{"formula": "germanium(111)–NbPd3 interface", "xc": "ML-r²SCAN with HSE06 band edges", "remark": "this method failed a lab check", "electron barrier [eV]": 0.61}